Within ML-r²SCAN, a largely disordered SrGa gate electrode on amorphous HfO2 (remark: a learned potential made the glass) is found to have an ideal work of separation with unrelaxed surfaces of 2.7 J m-2.

a Nb3Hf gate electrode on amorphous Al2O3 was studied in ML-r²SCAN (remark: a learned potential made the glass), where its ideal work of separation with unrelaxed surfaces equals 3.2 J m-2.